Calculated results with some random noise added

Q: What does approximate HSE06 give for vacancy-assisted diffusion of substitutional C on Si sites in diamond-cubic silicon in Fd-3m, No. 227 (net charge 0, unpaired electrons: 2) (remark: If the spin changes on the way, to 0 unpaired electrons, the barrier in r2SCAN could be as low as 2.46 eV; If the spin changes on the way, to 0 unpaired electrons, the barrier in HSE06 could be as low as 2.37 eV)?
A: The migration barrier (in all three dimensions) is 2.68 eV.